# Neural-network predictions (not first-principles results)

Calculations on hexagonal Bi3Ga2S3O (#186) with ML-DFT (r2SCAN) yield a plasma frequency of 2.99 eV.
With ML-DFT (r2SCAN), we obtain for orthorhombic Ag6CaSr5 (#71) a plasma frequency of 4.78 eV.
Calculations on monoclinic Pt15Sn2Zn4Ba3 (#6) with ML-DFT (r2SCAN) yield a plasma frequency of 2.72 eV.
With ML-DFT (r2SCAN), we obtain for orthorhombic AuTa5 (#65) a plasma frequency of 4.63 eV.